Machine-learning estimates, not calculations

| formula | symmetry | case | theory | result |
|---|---|---|---|---|
| zinc-blende InP | F-43m | pair made of a titanium dopant on an indium site and a rhenium dopant on an indium site | ML-HSE06 | complex binding energy ((Re_In-Ti_In)^{••} from Re_In^{•} + Ti_In^{•}, isolated defects minus complex) -0.19 eV |
| HfO2 | Pca21 | Nb on Hf's site next to S on O's site | ML-estimated HSE06 | complex binding energy (Fermi level at the host's own trapped hole's level, isolated defects minus complex) -0.99 eV |
| ordered Hf0.5Zr0.5O2 | Pc | pair made of a chromium interstitial and an iron dopant on a hafnium site, ordered mixed crystal | ML-predicted HSE06 | complex binding energy ((Fe_Hf-Cr_i)^{•••••} from Fe_Hf^{•} + Cr_i^{••••}, isolated defects minus complex) 0.73 eV |
| 4H-SiC | P63mc | pair made of a beryllium interstitial and a gallium dopant on a silicon site | ML-predicted HSE06 | complex binding energy ((Ga_Si-Be_i)^{•} from Ga_Si′ + Be_i^{••}, isolated defects minus complex) 1.56 eV |
| wurtzite GaN | P63mc | pair made of an iron interstitial and a germanium dopant on a gallium site | estimated HSE06 | complex binding energy ((Ge_Ga-Fe_i)^{•} from Ge_Ga^{•} + Fe_i^{×}, isolated defects minus complex) 0.02 eV |
| monoclinic ZrO2 | P21/c | pair made of a sodium interstitial and a molybdenum dopant on a zirconium site | ML-estimated HSE06 | complex binding energy ((Mo_Zr-Na_i)^{•••} from Mo_Zr^{••} + Na_i^{•}, isolated defects minus complex) -0.16 eV |
| cubic Y2O3 | Ia-3 | pair made of a zirconium dopant on an yttrium site and a potassium dopant on an yttrium site | ML-estimated HSE06 | complex binding energy (n-type limit, EF = Ec, isolated defects minus complex) -0.05 eV |
| anatase TiO2 | I41/amd | pair made of a cobalt interstitial and a beryllium dopant on a titanium site | ML-predicted HSE06 | complex binding energy ((Be_Ti-Co_i)′ from Be_Ti′′ + Co_i^{•}, isolated defects minus complex) 0.75 eV |